ML-DFT (r2SCAN) predicts that TiV3S4 (P-3m1) has an average LTC at 300 K excluding isotope scattering, from r2SCAN Boltzmann transport calculations of 10.0 W/(m K).
ML-r²SCAN+rVV10 gives Dy$_2$TeS$_2$ (Immm, no. 71) (at a temperature of 300 K) a lattice thermal conductivity without isotope scattering of 4.3 W/(m K).
ML-r²SCAN+rVV10 gives Ag2CuAsSe4 (Pc) (temperature: 300) an average LTC at 300 K excluding isotope scattering, from r2SCAN Boltzmann transport calculations of 0.37 W/(m K).
ML-r²SCAN+rVV10 gives BaLaAsTe (R3m, no. 160) (at a temperature of 300 K) a lattice thermal conductivity without isotope scattering of 5.4 W/(m K).
ML-DFT (r2SCAN) predicts that La3AgGeSe7 (P63) (at 300 K) has a lattice thermal conductivity without isotope scattering of 1.48 W/(m K).
ML-DFT (r2SCAN) gives SrAl(BO$_3$)F$_2$ (P-62c, no. 190) an average LTC at 300 K excluding isotope scattering, from r2SCAN Boltzmann transport calculations of 1.81 W/(m K).
ML-DFT (r2SCAN) gives Na$_2$SeS$_4$ (Pnma, no. 62) an average LTC at 300 K excluding isotope scattering, from r2SCAN Boltzmann transport calculations of 0.82 W/(m K).
ML-DFT (r2SCAN) predicts that Mg$_9$Zn$_3$Hg$_2$Te$_{14}$ (P2$_1$, no. 4) (temperature: 300) has an average LTC at 300 K excluding isotope scattering, from r2SCAN Boltzmann transport calculations of 1.92 W/(m K).